ML-DFT-r2SCAN gives Al4IrCaSi2 (space group P4/mmm) a R_min at the reflectivity dip of 46.4 %.
ML-DFT-r2SCAN predicts that Ir2La3Sr4 (space group C2/m) has a R_min at the reflectivity dip of 37.0 %.
ML-DFT-r2SCAN gives ScGe2Sn2 (space group I4/mmm) a R_min at the reflectivity dip of 64.6 %.
ML-DFT-r2SCAN gives SnGa5Fe6 (space group Immm) a R_min at the reflectivity dip of 44.9 %.
ML-DFT-r2SCAN predicts that Y2Ru3Si (space group Pmm2) has a R_min at the reflectivity dip of 52.9 %.
ML-DFT-r2SCAN gives Pd3AlBa (space group P4/nmm) a R_min at the reflectivity dip of 47.2 %.
ML-DFT-r2SCAN predicts that Pd3NaGe2 (space group Imma) has a R_min at the reflectivity dip of 46.5 %.
ML-DFT-r2SCAN predicts that Al4Cu2La3 (space group C2/m) has a R_min at the reflectivity dip of 53.2 %.